These notes report only estimates from a machine-learned model of what the named methods would give, not calculations or measurements. Some random noise has been added.

We consider a complex of a Se dopant on an O site and a Hf dopant on a Mg site (Se$_{\mathrm{O}}$–Hf$_{\mathrm{Mg}}$) in magnesium monoxide (MgO), for which the ML-predicted HSE06 binding energy (positive if they attract) (between neutral defects) is -0.2 eV.
Here the pairing energy (> 0 is attractive) for neutral defects for Te on O's site next to interstitial Hf in α-Al2O3 (R-3c) is given by ML-predicted HSE06 as 0.88 eV.
When substitutional Li on the Mo site and an extra Cr atom on the monolayer side by side in monolayer MoSe2 is treated with ML-predicted HSE06, the binding energy (neutral pair relative to its separate neutral parts, positive if bound) is 2.9 eV.
Entry for a F–Ba defect pair (F_i–Ba_Ge) in α-quartz GeO2 (P3_121, No. 152): ML-predicted HSE06 complex binding energy for neutral defects (energy cost of separating the pair) = about 1.7 eV.
We consider the (W_B + Al_i) complex in cubic boron arsenide, for which the ML-predicted HSE06 pair binding energy (energy cost of separating the pair) for neutral defects is about 0.4 eV.
As for one Cr atom adsorbed on the sheet as a nearest neighbour of a single Mo vacancy in monolayer MoTe2, the binding energy (cost of moving the two defects far apart, all species neutral) with ML-predicted HSE06 comes out at about 3.4 eV.
Turning to W at a site normally held by Mo next to the Te_Se substitutional defect in monolayer MoSe2, the ML-predicted HSE06 neutral-pair binding energy amounts to about 0.44 eV.
Entry for the F-H pair (F_O–Hᵢ) in cubic scandium(III) oxide: ML-predicted HSE06 binding energy of the complex (neutral defects, positive = bound) = about 0.19 eV.
Result for the Li(Sn)–Au(i) center in α-SnO, ML-predicted HSE06 level, complex binding energy for neutral defects (energy cost of separating the pair): about 0.30 eV.
With the ML-predicted HSE06 functional, the complex binding energy (positive = bound) for neutral pair from neutral constituents for P on B's site next to Sn on B's site in BN (F-43m) works out to about 0.6 eV.
If ML-predicted HSE06 is used for H on O's site next to interstitial Ti in α-Al2O3 (R-3c), the resulting binding energy (positive if they attract) (between neutral defects) is 2.3 eV.
